Estimated by a model fitted to DFT

With estimated r2SCAN+rVV10, we obtain for a ScAl<sub>3</sub> (110) (Pm-3m)/VB<sub>2</sub> (10-12) (P6/mmm) junction a work of interfacial separation of 3.69 J m-2.
With estimated r2SCAN+rVV10, we obtain for P63/mmc Dy(0001) on Cmcm ZrSi(001) a work of interfacial separation of 2.77 J m-2.